Neural-network predictions for known or invented materials:

At the ML-r2SCAN+rVV10 level, the Cd(0001)–LaAlO3(11−20) interface (remark: this method failed a lab check) shows a work of interfacial separation per unit area of 0.63 J/m².

According to ML-r2SCAN+rVV10, the (001) surface of Tl2GeS4 (P-1) has a specific surface energy of 0.22 J/m².